A fitted model's guesses (not first-principles results):

Calculations on ZnV3O8 (P21/m, monoclinic) with ML-r2SCAN+U and HSE06 yield an electronic permittivity of 4.8. Calculations on the F_{S} defect in Cu2WS4 (I-42m, tetragonal) with ML-HSE06 (remark: further charges may be stable) yield a transition level above valence band (+1/0) of 1.2 eV. Calculations on Rh (111) bonded to WB (112) with ML-r2SCAN+rVV10 (remark: this method failed a lab check) yield a work of separation of 4.9 J/m². With ML-r2SCAN, we obtain for amorphous Sn45Ga40Ta15 oxide (remark: a learned potential made the glass) a static dielectric constant of 14. With ML-r2SCAN, we obtain for YPd4CuGa2 (R-3m, rhombohedral) an estimated band gap of 0.0 eV. With ML-r2SCAN, we obtain for Ta3BiN (Cmcm) a shear modulus of 43 GPa. Calculations on the HfSiO4/crystalline HfNb interface, with 4.5 O/nm² at the interface with ML-r2SCAN (remark: a learned potential made the glass) yield a unrelaxed work of separation of 2.1 J/m². With ML-r2SCAN, we obtain for melt-quenched amorphous (ZrO2)0.466(La2O3)0.227(HfO2)0.307 (remark: a learned potential made the glass) a static dielectric constant of 23. Calculations on MgCdHgTeS2 (P1, triclinic) with ML-r2SCAN+rVV10, quasi-harmonic to first order yield a mean linear thermal expansion at 300 K by r2SCAN of 5 10⁻⁶/K. With ML-HSE06 with spin–orbit coupling, we obtain for Si0.75Ge0.25/Si0.34375Ge0.65625 on Si0.40625Ge0.59375(001) (remark: this method failed a lab check) a hole barrier from the first layer into the second of -0.3 eV. Calculations on amorphous Sb84Hf16 oxynitride with 23% N with ML-r2SCAN with HSE06's shift (remark: a learned potential made the glass; this method failed a lab check) yield an estimated Tauc gap of 3.0 eV. Calculations on Pb (111) bonded to SnO2-terminated BaSnO3 (001) with ML-r2SCAN+rVV10 with HSE06 band edges yield an electron barrier of -0.1 eV. With ML-r2SCAN+rVV10, we obtain for melt-quenched amorphous (SnO2)0.538(ZnO)0.387(Ga2O3)0.075 (remark: a learned potential made the glass) a Young's modulus of 118 GPa. With ML-r2SCAN, we obtain for AgZnHg2 (P2/m, monoclinic) a formation energy of 0.1 eV per atom. With ML-HSE06, we obtain for Ba2CuCl6 (P21/c, monoclinic) an estimated band gap of 2.8 eV. Calculations on Sb (0001) bonded to AlF3 (10−10) with ML-r2SCAN+rVV10 (remark: this method failed a lab check) yield a work of separation of 0.2 J/m². With ML-r2SCAN, we obtain for Na4GeO4 (P-1) a formation energy of -1.9 eV per atom. With ML-r2SCAN, we obtain for Ga2AsSb (001) contacted by TaIr an interface energy of 1.1 J/m². With ML-r2SCAN, we obtain for the ZrO2/Mo3Be interface (remark: a learned potential made the glass; this method failed a lab check) an effective work function of 4.0 eV. With ML-r2SCAN+rVV10, we obtain for P63/mmc MnSb(10-10) on I-42d ZnSiAs2(100) (remark: this method failed a lab check) a work of separation of 1.0 J/m². Calculations on Hf2SnMo(110) (Fm-3m, cubic) with ML-r2SCAN yield a surface energy of 1.5 J/m². With ML-DD-r2SCANH with spin-orbit coupling, we obtain for InWO4 (P2/c, monoclinic) an estimated band gap of 2.1 eV. With an ML model of the bands' velocities (r2SCAN, with PBEsol's spin-orbit correction), we obtain for Ta2BeSi2NiGe2 (Cm, monoclinic) a plasma energy in r2SCAN of 2.3 eV. Calculations on Zr8Ge (I4/mmm, tetragonal) with ML-r2SCAN yield an estimated band gap of 0.0 eV.